These calculated values have been blurred a little, so none is exact

approximate r2SCAN run on monoclinic HfO2, -2 state of diffusing S interstitials (remark: r2SCAN's barrier changed by +0.62 eV from the smaller supercell to the larger, so it may not be converged in the cell's size; The r2SCAN search in 240 sites also met a path whose top is at only about 1.2 eV) finished: migration barrier (within the (1 0 0) plane) = 1.94 eV